Estimates, from a fitted model

ML-estimated Debye temperature [K]
Hf6Pr0.05Fe0.95Sb2: 265
Nb0.97Mo0.03FeSi: 469
TaMnSSe2: 201
Na2Li3Yb2F11: 392
Pd3Ge: 297
MnPd2As2: 205
PrO3: 348
CaIBr: 148
TiCu11Sb3As2: 262
Co12LaPt5Rh2W12: 345
LiSrPO4 [Pnma]: 479
BNb3: 451
LaRuAl4Si2: 425
CuIr2S0.23Te3.77: 159
ErCoSi3: 437
Ta0.98Zr0.02: 256